Task: estimate the ML-r²SCAN result for As2 Cs2 Ga2 O9 in P-1.
Answer: modulus of rigidity (G) 15.4 GPa

Task: estimate the ML-r²SCAN result for amorphous La69Hf28Al3 oxide (remark: a learned potential made the glass).
Answer: ε(0) 23.9

Task: estimate the ML-r2SCAN with HSE06's shift result for amorphous Bi7Si7Se80Te6 (remark: a learned potential made the glass; this method failed a lab check).
Answer: predicted optical band gap (Tauc) 1.28 eV

Task: estimate the ML-r²SCAN result for Ba1 Cs3 Gd1 O4 in P212121.
Answer: static dielectric constant 12.4